Surrogate-model predictions

monoclinic HfO2 (P21/c), B on Hf's site next to interstitial F / ML-estimated DFT-HSE06 / E_bind (positive = bound) for B_Hf′′ + Fᵢ′ -> (B_Hf-Fᵢ)′′′: 0.15 eV
α-aluminum oxide, boron-nitrogen pair (BAl–NO) / surrogate DFT-HSE06 / E_bind (positive = bound) for B_Al× + N_O••• -> (B_Al-N_O)•••: 2.76 eV
SiC (P63mc), Bi migration by the interstitial mechanism, 4H, charge +2 / ML-estimated DFT-r2SCAN / migration barrier: 2.39 eV
hexagonal gallium nitride, lithium-zirconium pair (LiGa–ZrGa) / ML-DFT-HSE06 / E_bind (positive = bound) for Fermi energy at the conduction band edge: 1.19 eV